# Predictions of a model fitted to DFT for known or invented materials

With ML-r2SCAN+rVV10 on a learned potential's paths, we obtain for potassium interstitial migration in K2O3 [No. 61] (ion charge: 1, path: the easiest) a diffusion barrier of 0.22 eV.
With ML-r2SCAN+rVV10, we obtain for the (100) facet of Sr2P4O12·6H2O [No. 2] an ionization energy of 7.44 eV.
With ML-r²SCAN, we obtain for YCr(BO3)2 [No. 148] an E_form of -2.95 eV/atom.
Calculations on glassy Y0.43P0.31W0.26O0.944N0.837 with ML-r²SCAN (remark: a learned potential made the glass) yield a low-frequency dielectric constant of 15.6.
With ML-HSE06 + spin-orbit coupling, we obtain for the Hg0.0625Zn0.9375Se0.75Te0.25–aluminum phosphide heterointerface (substrate: GaAs(001)) (remark: this method failed a lab check) a valence band offset of Hg0.0625Zn0.9375Se0.75Te0.25 with respect to AlP of 0.48 eV.
Calculations on a carbon atom occupying an oxygen lattice site (C_O) in Sc2Ge2O5 [No. 84] with ML-r2SCAN with HSE06 band edges (remark: further charges may be stable) yield an acceptor ionization energy (0/1−) of 1.00 eV.
With ML-r²SCAN, we obtain for glassy 52Bi2O3–48Ga2O3 (mol%) (remark: a learned potential made the glass) a low-frequency dielectric constant of 19.1.
Calculations on RbBi(SCN)4 [No. 18] with ML-r²SCAN yield an average electron effective mass of 1.79 mₑ.
With ML-r²SCAN, we obtain for a neutral missing nitrogen atom (v_N) in Tm3InN [No. 62] (N-rich) an E_form of 4.83 eV.
Calculations on interstitial Ne in As2O3 [P21] with an ML model of the study of a defect (r2SCAN+rVV10, against HSE06's band edges, with one trapped carrier's self-interaction removed) (remark: further charges may be stable) yield a defect formation energy at mid-gap under the most favorable growth conditions of 1.40 eV.
Calculations on amorphous Ta0.9Sm0.1O1.75N0.44 on monolayer WSe2 with ML-r2SCAN with hybrid band edges (remark: a learned potential made the glass; this method failed a lab check; 4f levels left out) yield a conduction band offset (Ta0.9Sm0.1O1.75N0.44 relative to WSe2) of 0.21 eV.
With ML-r²SCAN, we obtain for Mg2SnSiP4 [No. 2] a total (electronic + ionic) dielectric constant of 10.6.